Estimated by a model fitted to DFT

Crystal  Functional  Remark  Result
YRh2(100)/hafnium carbide (100)  surrogate r2SCAN+rVV10  -  separation work 2.67 J m-2
iron monostannide (0001)/aluminum fluoride (0001)  surrogate r2SCAN+rVV10  this method failed a lab check: work of separation  separation work 0.6 J m-2
SrAg5(11-21)/vanadium(110)  surrogate r2SCAN+rVV10  -  separation work 2.63 J m-2
platinum digermanide (110)/erbium antimonide (100)  surrogate r2SCAN+rVV10  -  separation work 1.21 J m-2
CuMnAs(100)/niobium ditelluride (20-1)  surrogate r2SCAN+rVV10  -  separation work 1.02 J m-2
Hf2Ge(211)/CaGa4O7(110)  surrogate r2SCAN+rVV10  this method failed a lab check: work of separation  separation work 2.28 J m-2
erbium(10-11)/Ta2Se(001)  surrogate r2SCAN+rVV10  -  separation work 1.75 J m-2
Cu2SnTe3(121)/zinc telluride (110)  surrogate r2SCAN+rVV10  this method failed a lab check: work of separation  separation work 0.43 J m-2
magnesium(0001) on top of C-terminated Ti3AlC(111) (antiperovskite type)  surrogate r2SCAN+rVV10  this method has passed no lab check, and failed one on pairs that react  ideal work of separation (W_sep) 2.53 J m-2
nickel disilicide (110)/NbIr3(100)  surrogate r2SCAN+rVV10  -  separation work 4.56 J m-2
Co2FeAl(100)/barium tungstate (001)  surrogate r2SCAN+rVV10  this method failed a lab check: work of separation  separation work 1.1 J m-2
Pt3Si(10-1)/potassium hexafluorosilicate (110)  surrogate r2SCAN+rVV10  this method failed a lab check: work of separation  separation work 0.46 J m-2
molybdenum disilicide (001)/vanadium pentoxide (001)  surrogate r2SCAN+rVV10  this method failed a lab check: work of separation  separation work 1.89 J m-2
niobium monoxide (110)/BaZrN2(001)  surrogate r2SCAN+rVV10  this method failed a lab check: work of separation  separation work 1.53 J m-2
yttrium dihydride (111)/Cu3AsS4(010)  surrogate r2SCAN+rVV10  this method failed a lab check: work of separation  separation work 2.44 J m-2
yttrium sesquicarbide (110)/chromium(110)  surrogate r2SCAN+rVV10  -  separation work 2.95 J m-2
Co2MnGe(110)/triiron aluminide (100)  surrogate r2SCAN+rVV10  -  separation work 4.42 J m-2
BaNbO3(111)/platinum diselenide (0001)  surrogate r2SCAN+rVV10  -  separation work 1.88 J m-2
Zr3Te(100)/manganese arsenide (10-10)  surrogate r2SCAN+rVV10  -  separation work 2.52 J m-2
Nb5N6(0001)/t-ZrO2(100)  surrogate r2SCAN+rVV10  this method failed a lab check: work of separation  separation work 2.08 J m-2
I4/mmm Y2BiO2(001) on Cmc21 HfGeTe4(010)  surrogate r2SCAN+rVV10  this method failed a lab check: work of separation  separation work 1.94 J m-2
rhodium(100)/TiAlN2(001) [rock salt (100)]  surrogate r2SCAN+rVV10  -  separation work 3.94 J m-2
zinc gallate (100)/copper cadmium germanium selenide (001)  surrogate r2SCAN+rVV10  -  separation work 0.96 J m-2
K2HgO2(001)/CaGeN2(001)  surrogate r2SCAN+rVV10  -  separation work 0.83 J m-2
Ta4AlC3(0001)/indium monoselenide (0001) [P-6m2]  surrogate r2SCAN+rVV10  this method failed a lab check: work of separation  separation work 1.53 J m-2
Cmc21 BaZnF4(110) on P31c Si3N4(10-10)  surrogate r2SCAN+rVV10  -  separation work 1.94 J m-2
silver(111)/titanium disilicide (021) [Cmcm]  surrogate r2SCAN+rVV10  -  separation work 2.01 J m-2
CaMg2As2(10-11)/barium tritelluride (100)  surrogate r2SCAN+rVV10  -  separation work 0.49 J m-2
copper(001) on top of B-terminated aluminum diboride (0001) (aluminium diboride type)  surrogate r2SCAN+rVV10  this method has passed no lab check, and failed one on pairs that react  ideal work of separation (W_sep) 3.28 J m-2
P42/nmc Zn3P2(001) on Pm-3m BaZrO3(100)  surrogate r2SCAN+rVV10  -  separation work 0.97 J m-2
Ga4GeO8(001)/SrNiF6(11-20)  surrogate r2SCAN+rVV10  -  separation work 0.87 J m-2
P-3m1 PtTe2(0001) on R3m Sb2TeSe2(0001)  surrogate r2SCAN+rVV10  this method failed a lab check: work of separation  separation work 0.4 J m-2